Estimates for ideal, clean interfaces

B1 KI (110)/orthorhombic K₂S₃ (010) interface by surrogate r2SCAN+rVV10 -> W_sep 0.28 J m⁻²
Pm-3m CsBr(110) on I-42d CuGaTe2(110) by surrogate r2SCAN+rVV10 -> W_sep 0.24 J m⁻²
tetragonal ZrSiS (001)/t-HfO₂ (001) interface by surrogate r2SCAN+rVV10 (remark: this method failed a lab check: work of separation) -> W_sep 1.79 J m⁻²
hexagonal Hf (0001)/rutile-type IrO₂ (100) interface by surrogate r2SCAN+rVV10 -> W_sep 6.58 J m⁻²
cubic CoSi₂ (111)/cubic ZrRu (100) interface by surrogate r2SCAN+rVV10 -> W_sep 4.75 J m⁻²
Fm-3m ThO2(111) on P3121 Se(10-10) by surrogate r2SCAN+rVV10 -> W_sep 0.38 J m⁻²
monoclinic Cu₂SiS₃ (010)/orthorhombic Sr₂SnS₄ (100) interface by surrogate r2SCAN+rVV10 -> W_sep 0.83 J m⁻²
TiO₂ (100) (P4₂/mnm)/cubic LaP (100) interface by surrogate r2SCAN+rVV10 -> W_sep 0.61 J m⁻²
hexagonal BN (0001)/rhombohedral CaCN₂ (112̄0) interface by surrogate r2SCAN+rVV10 -> W_sep 0.37 J m⁻²
Pm-3m YZn(111) on P63/mcm Y5Si3(0001) by surrogate r2SCAN+rVV10 -> W_sep 2.58 J m⁻²
TaN (101̄0) (P6̄2m)/cubic LaZn (110) interface by surrogate r2SCAN+rVV10 -> W_sep 3.85 J m⁻²
tetragonal Ni₃P (100)/tetragonal Nb₃B₂ (110) interface by surrogate r2SCAN+rVV10 -> W_sep 4.67 J m⁻²